ML estimates

With ML-HSE06 hybrid DFT, we obtain for Si7H5F2NO2 (P212121) a predicted band gap of 3.48 eV.
Calculations on CsAgUSe3 (Cmcm) with ML-r²SCAN+rVV10 yield a hole mass of 3.7 m_e.